Task: estimate the ML-DFT-PBEsol result for TiMn$_{10}$FeMo$_5$S$_{31}$ (Cm, No. 8).
Answer: intrinsic resistivity at 300 K 185 micro-ohm cm

Q: What does ML-DFT-PBEsol give for CeMgTl (P6$_3$/mmc, No. 194)?
A: The intrinsic resistivity at 300 K is 66 micro-ohm cm.

Q: What does ML-DFT-r2SCAN give for Ca4S3 (Pm-3m)?
A: The intrinsic resistivity at 300 K is 38.6 micro-ohm cm.

Q: What does ML-DFT-r2SCAN give for Y$_5$Lu$_5$Zr$_2$Cu$_6$N$_6$ (Pmm2, No. 25)?
A: The intrinsic resistivity at 300 K is 57 micro-ohm cm.

Task: estimate the ML-DFT-r2SCAN result for Y$_2$MnCr$_2$Sb$_6$As (Pbcm, No. 57).
Answer: intrinsic resistivity at 300 K 48 micro-ohm cm

Task: estimate the ML-DFT-r2SCAN result for Nb2Ni3Ag (P21/m).
Answer: intrinsic resistivity at 300 K 49 micro-ohm cm

Q: What does ML-DFT-r2SCAN give for GdMg$_3$ (Fm$\bar{3}$m, No. 225)?
A: The intrinsic resistivity at 300 K is 19.0 micro-ohm cm.

Task: estimate the ML-DFT-PBEsol result for Ba3MnN3 (P63/m).
Answer: intrinsic resistivity at 300 K 182 micro-ohm cm